# Values estimated by a neural network for materials that may not exist (not simulated directly)

Ba2Ag3InGe4 [P-4m2, no. 115] by ML-r2SCAN -> unscreened Drude plasma energy 4.03 eV
Ca3IrGa3Si2 [P-62m] by ML-r2SCAN -> unscreened Drude plasma energy 3.66 eV
PtCuIn4 [P4/mmm, no. 123] by ML-r2SCAN -> unscreened Drude plasma energy 7.38 eV
La2Pt3As [Fmmm] by ML-r2SCAN -> unscreened Drude plasma energy 2.00 eV
Ca2CoPd3B4 [P-4m2, no. 115] by ML-r2SCAN -> unscreened Drude plasma energy 3.60 eV
Ca2Ag2Ge3 [Cmcm, no. 63] by ML-r2SCAN -> unscreened Drude plasma energy 3.46 eV
Y4Cu2Ir [R-3m, no. 166] by ML-r2SCAN -> unscreened Drude plasma energy 3.48 eV
ScCu5Zn7 [Imm2] by ML-r2SCAN -> unscreened Drude plasma energy 4.76 eV
YAu2Cu7 [I4/mmm, no. 139] by ML-r2SCAN -> unscreened Drude plasma energy 5.26 eV
Nb4AuSiC2 [P-6m2, no. 187] by ML-r2SCAN -> unscreened Drude plasma energy 3.52 eV
Hf7ScFe32Si16 [P42/mnm, no. 136] by ML-r2SCAN -> unscreened Drude plasma energy 1.93 eV
ZrMn11B [C2/m, no. 12] by ML-r2SCAN -> unscreened Drude plasma energy 1.55 eV
YZr2Sb2 [P4/mbm] by ML-r2SCAN -> unscreened Drude plasma energy 2.18 eV
AgZn2GaSi [P21/m, no. 11] by ML-r2SCAN -> unscreened Drude plasma energy 5.83 eV
SrNi2W9 [I41/amd] by ML-r2SCAN -> unscreened Drude plasma energy 3.03 eV
Ag4Zn3Rh4 [I4/mmm, no. 139] by ML-r2SCAN -> unscreened Drude plasma energy 4.89 eV
CaLaAgRh [F-43m] by ML-r2SCAN -> unscreened Drude plasma energy 4.53 eV
La7YMg4Ge8 [P4/mbm, no. 127] by ML-r2SCAN -> unscreened Drude plasma energy 1.52 eV
TiWCr2 [Fm-3m, no. 225] by ML-r2SCAN -> unscreened Drude plasma energy 5.78 eV
LiScCuAl [F-43m, no. 216] by ML-r2SCAN -> unscreened Drude plasma energy 3.91 eV
Bi2Ir5Pd5 [Pbam, no. 55] by ML-r2SCAN -> unscreened Drude plasma energy 3.38 eV
Rb2Zn23SiPt [P-1, no. 2] by ML-r2SCAN -> unscreened Drude plasma energy 4.07 eV
CaYZnCo [P4mm, no. 99] by ML-r2SCAN -> unscreened Drude plasma energy 3.54 eV
Ca3ScCu4 [P4/mmm, no. 123] by ML-r2SCAN -> unscreened Drude plasma energy 5.15 eV
Sr2CaPd7P2 [R-3m, no. 166] by ML-r2SCAN -> unscreened Drude plasma energy 3.07 eV
HoCaPd2In2 [P-3m1, no. 164] by ML-r2SCAN -> unscreened Drude plasma energy 5.17 eV
Fe3Cu4Ge2 [P-62m, no. 189] by ML-r2SCAN -> unscreened Drude plasma energy 3.86 eV
K2PdNb [R3m] by ML-r2SCAN+rVV10 -> unscreened Drude plasma energy 3.06 eV
MgNiPtZn [Pmmm, no. 47] by ML-r2SCAN -> unscreened Drude plasma energy 5.39 eV
Y5NbAl5ZnPt [P4/mmm] by ML-r2SCAN -> unscreened Drude plasma energy 2.63 eV
SrPtSn2Si [I4mm, no. 107] by ML-r2SCAN -> unscreened Drude plasma energy 4.29 eV
Ni14AlRh [P4/mmm, no. 123] by ML-r2SCAN -> unscreened Drude plasma energy 5.13 eV